Surrogate-model predictions for possibly hypothetical materials (not first-principles results):

ML-r2SCAN run on Rh4RuCd3 (P4/mmm), (312) surface finished: surface energy = 1.60 J/m2